1. Hf$_{2}$Ti$_{3}$GeO$_{12}$ (Cmm2): ML-r2SCAN meta-GGA vibrational free energy (600 K) -30 meV/atom
2. HAsP$_{2}$O$_{7}$ (P3): ML-r2SCAN meta-GGA vibrational free energy (600 K) 32 meV/atom
3. Cs$_{9}$BaCdSb$_{3}$AsH$_{7}$ (P23): ML-r2SCAN meta-GGA vibrational free energy (600 K) -183 meV/atom
4. Cs$_{3}$Er$_{2}$I$_{9}$ (P$\bar{1}$): ML-r²SCAN+rVV10 vibrational free energy (600 K) -307 meV/atom
5. Nb$_{2}$CoC (Pmma): ML-r2SCAN meta-GGA vibrational free energy (600 K) -86 meV/atom
6. Sc$_{6}$Ni$_{16}$Si$_{7}$ (Fm$\bar{3}$m): ML-r2SCAN meta-GGA vibrational free energy (600 K) -102 meV/atom
7. Rb$_{2}$CuCl$_{3}$ (Pnma): ML-r²SCAN+rVV10 vibrational free energy (600 K) -215 meV/atom
8. Na$_{2}$Mn$_{3}$V$_{2}$O$_{8}$(CO$_{3}$) (P6$_{3}$/m): ML-r²SCAN+U vibrational free energy (600 K) -42 meV/atom
9. Dy$_{2}$GaS$_{5}$ (Cmcm): ML-r2SCAN meta-GGA vibrational free energy (600 K) -145 meV/atom
10. GaS (P-6m2): ML-r²SCAN+rVV10 vibrational free energy (600 K) -120 meV/atom
11. SrMg2S3 (P-3m1): ML-r2SCAN meta-GGA vibrational free energy (600 K) -126 meV/atom
12. ordered K$_{1.5}$Na$_{1.5}$ScIn$_{2}$O$_{6}$ (P$\bar{3}$m1): ML-r2SCAN meta-GGA vibrational free energy (600 K) -73 meV/atom
13. RbYSiS$_{4}$ (P2$_{1}$): ML-r2SCAN meta-GGA vibrational free energy (600 K) -133 meV/atom
14. La3FeSiSe7 (P63): ML-r2SCAN meta-GGA vibrational free energy (600 K) -190 meV/atom
15. CoCr2O4 (I41/amd): ML-r²SCAN+U vibrational free energy (600 K) -15 meV/atom
16. Ga$_{4}$As$_{6}$N$_{12}$S (I$\bar{4}$3m): ML-r2SCAN meta-GGA vibrational free energy (600 K) -25 meV/atom
17. HfNi$_{2}$ (Fd$\bar{3}$m): ML-r2SCAN meta-GGA vibrational free energy (600 K) -160 meV/atom
18. RbCaBi (P4/nmm): ML-r²SCAN+rVV10 vibrational free energy (600 K) -260 meV/atom
19. SbCu2 (Imma): ML-r2SCAN meta-GGA vibrational free energy (600 K) -202 meV/atom
20. LaIn$_{3}$ (Pm$\bar{3}$m): ML-r2SCAN meta-GGA vibrational free energy (600 K) -247 meV/atom
21. Sr$_{3}$TeFe$_{2}$O$_{8}$ (Amm2): ML-r²SCAN+U vibrational free energy (600 K) -83 meV/atom
22. Co$_{3}$ZnC (R$\bar{3}$m): ML-r2SCAN meta-GGA vibrational free energy (600 K) -88 meV/atom
23. silicon nitride (Si$_{3}$N$_{4}$) (P31c): ML-r2SCAN meta-GGA vibrational free energy (600 K) 64 meV/atom
24. Ba(GaF$_{4}$)$_{2}$ (C2/m): ML-r2SCAN meta-GGA vibrational free energy (600 K) -82 meV/atom
25. Co$_{2}$PtS$_{2}$ (P$\bar{3}$m1): ML-r2SCAN meta-GGA vibrational free energy (600 K) -104 meV/atom
26. CsHgF$_{3}$ (Pm$\bar{3}$m): ML-r2SCAN meta-GGA vibrational free energy (600 K) -208 meV/atom
27. Sr$_{2}$MnGe$_{2}$O$_{8}$ (C2/m): ML-r²SCAN+U vibrational free energy (600 K) -40 meV/atom
28. Sc12Nb2Cu6Se9S17 (P-1): ML-r²SCAN+rVV10 vibrational free energy (600 K) -133 meV/atom
29. B$_{6}$N (R$\bar{3}$m): ML-r2SCAN meta-GGA vibrational free energy (600 K) 104 meV/atom
30. Ca3USn9Pt7 (Fmmm): ML-r2SCAN meta-GGA vibrational free energy (600 K) -220 meV/atom
31. double perovskite ZnLa$_{2}$TiO$_{6}$: ML-r2SCAN meta-GGA vibrational free energy (600 K) -74 meV/atom
32. SrInAlS$_{4}$ (I$\bar{4}$): ML-r2SCAN meta-GGA vibrational free energy (600 K) -139 meV/atom